Estimates, from a fitted model

For each compound: ML-estimated bulk modulus [GPa]; ML-estimated room-temperature thermal conductivity [W m⁻¹ K⁻¹]
CsO3 15.9 0.85
K1.7Ag0.3CaZr2O6 (#166) 109 2.16
Tb0.92Yb0.08 36.3 5.1
Ho3O10 121 2.85
Dy3OSi 98 3.86
ZrAl2Fe9Ge7 165 3.11
Ho5O12Pt2 172 3.00
MnHf(OH)6 70 1.91
GeMo2S6 42.4 11.2
CaFe0.8In0.2Si2O6 120 3.29
SrPdSe2 43.9 1.54
Sr3SnH2 30.9 1.57
LuFeS3 69 1.94
Mg2PH2CO7 70 2.54
Ti4Mn2O 169 6.6
Cd2Ga4Sn4SeS11 36.2 0.75
Cs2MnF4 36.8 1.09
ScZrTlC 112 23.7
V0.85Mo0.15Pt3 254 21.8
Dy6Mg5Ge7 73 10.4
Al2.67Mo0.33Co2 167 25.8
BaMnS3 (#62) 49.0 1.04
RbNiPS4 20.1 1.53
Be3Au2Si6O18 75 7.0